At the ML-DFT-r2SCAN level, AgMn2O8Se2 in P-1 shows a lead of parallel spins over the best other order of -16 meV per magnetic atom.
At the ML-r2SCAN+U and HSE06 level, BaSrFeIrO6 in P1 shows a refractive index of 2.6.
According to ML-r2SCAN+rVV10, CoRb6Se4 in P6_3mc (at 300 K) has a tunnelling percent of conductivity of 19.
At the ML-DFT-r2SCAN level, SnTi6W in Amm2 shows a rms Fermi velocity of 1.7 ×10⁵ m/s.
According to ML-DFT-r2SCAN, Ba3LaZn2 in C2/m has a reflectance (650 nm) of 58 %.
According to ML-DFT-r2SCAN, CaCo2O4 in Fd-3m has an electron polaron mass of 1.8 m_e.
At the ML-DFT-r2SCAN level, Ca8Fe4Mo3Rh9 in P4/mmm shows a resistivity times mean free path along worst axis of 110 ×10⁻¹⁶ Ω m².
At the ML-DFT-r2SCAN level, Rh5Sb2ScV5W3 in P6_3/mmc shows an interband ε2 (1.25 eV) of 42.
At the ML-r2SCAN+rVV10 shifted to the HSE06 gap level, Y4SiCCl4 in R32 shows an onset of direct absorption at 1 per μm of 0.9 eV.
At the ML-DFT-r2SCAN level, AgAl2PdPt4 in Amm2 shows a plasmonic quality −ε1/ε2 at 633 nm of 0.2.
According to ML-DFT-r2SCAN, AlHf3 in Pm-3m has a permittivity at 633 nm (ε2) of 26.
According to ML-DFT-r2SCAN, Cd2HoReMg6 in Fm-3m has a reflectance (450 nm) of 58 %.
According to ML-DFT-r2SCAN, Mn2O2Se in I4/mmm has a transverse sound speed of 3.0 km/s.
At the ML-r2SCAN+U level, MnO6SnSrY in P1 shows an electron density of states mass of 2.3 m_e.
According to ML-DFT-r2SCAN, Cu3Y2Zn2 in Cmcm has a lowest plasma frequency of 3.1 eV.
According to ML-r2SCAN+rVV10, HgSe4Sn in C2/m has a lowest plasmon of 16 eV.
At the ML-DFT-r2SCAN level, Cs3RbS12Ti4 in P-4 shows a net magnetic moment of 0.00 μB/atom.
At the ML-r2SCAN+SOC level, CaF18PPd2Tl3 in Pmmn shows a r2SCAN gap with the coupling of 1.4 eV.
According to ML-r2SCAN+SOC, C10H6Br2O2 in P2_1 has a valence spin splitting coefficient α of 0.089 eV Å.
At the ML-DFT-r2SCAN level, BiLaO7Pd2 in P-1 (at 300 K) shows a lattice thermal diffusivity of 1.6 mm²/s.
At the ML-DFT-r2SCAN level, CuInS in Pmn2_1 shows a formation energy with spin-orbit coupling of -0.3 eV/atom.
According to ML-DFT-r2SCAN, ordered BaGa1.5In0.5 in Fmmm has an interband ε2 (2 eV) of 8.
According to ML-r2SCAN with HSE06's shift, amorphous Si69Al31 oxynitride with 32% N (remark: a learned potential made the glass; this method failed a lab check) has a refractive index at 633 nm of 1.71.
According to ML-r2SCAN+rVV10 shifted to the HSE06 gap, Cl2I3Li2Na3 in R-3 has a refractive index at 589 nm of 1.8.
According to ML-r2SCAN shifted to the HSE06 gap, K2MnRh2Se6 in C2/m has a birefringence at long wavelengths of 1.0.
At the ML-DFT-r2SCAN level, Ni7O3 in C2/m shows a volume of 9.9 Å³/atom.
At the ML-r2SCAN shifted to the HSE06 gap level, LiO8V3 in P2_1/m shows a birefringence at 589 nm of 0.24.
According to ML-r2SCAN+U, La2NiO6Si in P2_1/c has a hydrostatic bulk modulus of 180 GPa.
At the ML-r2SCAN+U level, H3O12Ru3U2W in P-6m2 shows a largest atomic moment of 1.1 μB.
At the ML-r2SCAN+rVV10 level, ClCuH8N2Si6 in C2/c shows a minimum lattice thermal conductivity of 0.76 W/(m K).
At the ML-DFT-r2SCAN level, C6Ti in R-3m shows an interband ε2 (5 eV) of 6.0.
According to ML-DFT-r2SCAN, In3NPt in Pm-3m has a universal anisotropy index of 0.16.